According to ML-r2SCAN, In3Ag22Te6Au2 (Fdd2, #43) has a plasma frequency ω_p of 3.00 eV. At the ML-r2SCAN level, AgZn14Si (Amm2, #38) shows a plasma frequency ω_p of 6.68 eV. According to ML-r2SCAN+rVV10, ScCr3As3 (R3m, #160) has a plasma frequency ω_p of 1.93 eV. At the ML-r2SCAN level, Cu3FeS4 (I-42m) shows a plasma frequency ω_p of 2.95 eV. At the ML-r2SCAN+rVV10 level, BaAuSb2 (Cmcm) shows a plasma frequency ω_p of 4.52 eV. At the ML-r2SCAN level, Ta3V2 (P4, #75) shows a plasma frequency ω_p of 2.49 eV. According to ML-r2SCAN, Tb4Co8Tc3B8 (Ama2) has a plasma frequency ω_p of 1.58 eV. At the ML-r2SCAN level, Sr2Mg2Fe (C2/c, #15) shows a plasma frequency ω_p of 2.09 eV. According to ML-r2SCAN, Se3Mo (Immm) has a plasma frequency ω_p of 3.39 eV. At the ML-r2SCAN level, Sc2Hf2Zr5 (C2/m, #12) shows a plasma frequency ω_p of 2.83 eV. At the ML-r2SCAN+rVV10 level, SrAuSb3 (P2_1/m, #11) shows a plasma frequency ω_p of 3.64 eV. At the ML-r2SCAN level, Fe2Co5Pt5 (C2/m) shows a plasma frequency ω_p of 5.07 eV. According to ML-r2SCAN, Hf3Nb5B3Sb2As4 (R3) has a plasma frequency ω_p of 2.17 eV. At the ML-r2SCAN level, Hf4ZrC4 (C2/m, #12) shows a plasma frequency ω_p of 3.67 eV. According to ML-r2SCAN, Ba2Mn3Sb2O2 (I4/mmm, #139) has a plasma frequency ω_p of 0.97 eV. According to ML-r2SCAN, CoSrMg2In4 (R-3m, #166) has a plasma frequency ω_p of 3.37 eV. According to ML-r2SCAN, TiV2Mn3 (P4/mmm, #123) has a plasma frequency ω_p of 4.29 eV. According to ML-r2SCAN, La2Ni12Al5 (R-3m, #166) has a plasma frequency ω_p of 2.62 eV. At the ML-r2SCAN level, Mg3Ni3Sb2 (C2/m, #12) shows a plasma frequency ω_p of 3.90 eV. According to ML-r2SCAN, Y5AsS4 (I4/mmm, #139) has a r2SCAN plasma frequency of 5.58 eV. According to ML-r2SCAN, Er3TmSn4Pd8 (R-3m, #166) has a plasma frequency ω_p of 4.41 eV. At the ML-r2SCAN level, Y2Zr3Ga4 (P21/c) shows a plasma frequency ω_p of 1.73 eV. At the ML-r2SCAN level, Hf3ZrW8 (R3m, #160) shows a plasma frequency ω_p of 4.60 eV. According to ML-r2SCAN, Mg7Si2Al2 (P-1, #2) has a plasma frequency ω_p of 4.40 eV.